Estimates, from a fitted model

# ML-estimated volume per atom [Å³]; ML-estimated heat conductivity [W m⁻¹ K⁻¹]; ML-estimated compression modulus [GPa]
RbPrGeS4 (P21/c): 26.9 0.99 25.4
S0.4Sc0.6: 19.20 14.7 93
Ag9Ga3In2Sb8: 22.8 17.7 64
CsSrLiF6: 16.35 1.22 27.9
AgGa0.96In0.04Se2: 24.5 0.87 52
Co2O18P6Zn: 11.76 3.07 66
HfTaSi: 17.24 22.0 173
Ga1.83Fe0.17O3: 10.58 7.0 198
LaSiTi: 22.8 3.24 65
Sr2CoGe1.7Sn0.3O7: 14.81 2.00 92
KCdInS3: 26.9 1.61 28.1
Cl2F6Se3: 19.37 1.11 11.2
CHf3K (#63): 21.6 16.1 76
Li4NBr: 14.12 2.35 38.2
Co2Cr5O15Pb2: 12.76 2.34 67
CsMnAsSe3: 31.5 0.80 17.7
Mn3Cu0.35Ga0.65N0.91: 11.89 6.9 136
Ho9InW2O9: 16.38 2.38 133
SrNb2As2H8O14: 11.28 1.21 41.2
H10N2O14Rb2Te: 11.54 0.89 19.9
ScSn4Rh3: 18.58 16.1 128
C12H20K8N2Zn3O2: 13.31 1.28 16.0
Cl2LiNa2O9Ti: 12.85 1.37 33.2
Sr3Sn1.18Bi1.82Se8: 28.5 0.453 41.5
YMo2NO8: 14.88 1.88 59
MnH4CNO (#61): 9.49 2.17 24.3
LiLu3P6S20: 23.2 1.76 25.5
HfMo1.2Ta0.8: 18.51 25.5 185
In2Sb: 27.0 25.6 43.7
C10Br8ClMnN2S: 23.1 1.59 11.2
Nd3BMo6: 19.02 10.0 135
ScNbCo2Sb2 (Pmn21): 17.87 9.0 134